Crystal; Symmetry; Case; Functional; Remark; Result
a-Ge5Sb20Sn6Te69; -; -; ML-r2SCAN with HSE06's shift; "a learned potential made the glass; this method failed a lab check"; predicted Eg (Tauc) 0.5 eV
Rb2SrV4O12; P4/nbm; Sr and Rb on each other's sites, charge: 0; ML-r2SCAN; -; close anti-site pair energy 1.1 eV
Pt3Sn(111)/ML WSe2 contact; -; -; ML-r2SCAN+rVV10 with HSE06 band edges; this method failed a lab check; electron Schottky barrier 1.0 eV
Mo3B2(100) (P4/mbm)/CoSi2(111) (Fm-3m) stack; -; -; ML-r2SCAN+rVV10; this method failed a lab check; work per unit area to separate the interface into two free surfaces 4.2 J m-2